Machine-learning estimates, not calculations

germanium, Ga_Ge-Te_Ge complex by estimated HSE06 => binding energy with the Fermi level at the valence band's top 0.83 eV
4H-SiC, nearest-neighbor pair of interstitial Mn and Cl substituting for C by estimated HSE06 (remark: shallow levels aren't counted) => +2/+1 ionization level above the VBM 2.14 eV
wurtzite AlN [P63mc], substitutional Fe on the Al site with the Be-on-Al substitution as its nearest neighbour by ML-HSE06 (remark: shallow levels aren't counted) => transition level below conduction band (0/-1) 4.41 eV
diamond, Ti at a C site paired with an extra, interstitial K atom by estimated HSE06 (remark: shallow levels aren't counted) => location of ε(+1/0) above the valence band edge 3.53 eV
ceria (CeO2) [Fm-3m], nearest-neighbor pair of a Sc_Ce substitution and N on the O site by ML-HSE06 => pair binding energy at total charge +4 1.84 eV
Cu2O [Pn-3m], Ag occupying one Cu site and Ga on the Cu sublattice on neighbouring sites by ML-HSE06 (remark: shallow levels aren't counted) => thermodynamic +1/0 level above the valence band 1.31 eV
WSe2 [P63/mmc], 0 state of Be(i), bulk 2H by estimated r2SCAN => diffusion barrier 0.99 eV
β-trisilicon tetranitride [P6$_{3}$/m, #176], defect pair of the vanadium interstitial and the Mn interstitial by surrogate HSE06 hybrid DFT => binding energy ((Mn$_{\mathrm{i}}$-vanadium$_{\mathrm{i}}$)$^{+1}$ formed from Mn$_{\mathrm{i}}^{0}$ + vanadium$_{\mathrm{i}}^{+1}$, positive means attraction) 1.13 eV
diamond cubic Si [Fd-3m], Mg-on-Si substitution with Zn substituting for Si as its nearest neighbour by ML-predicted HSE06 (remark: shallow levels aren't counted) => 0/-1 level relative to the VBM 0.44 eV
zinc-blende InP [F-43m], Sn on the In site next to interstitial Na by estimated HSE06 (remark: shallow levels aren't counted) => location of ε(+2/0) above the valence band edge 1.31 eV
h-BN, Ga on B's site next to W on B's site by ML-predicted HSE06 => binding energy (positive if they attract) (Ga_B(0) + W_B(-1) → Ga_B–W_B(-1)) 1.1 eV
In2O3 [Ia-3], +1 state of P(i), bixbyite by ML-HSE06 => migration barrier 1.61 eV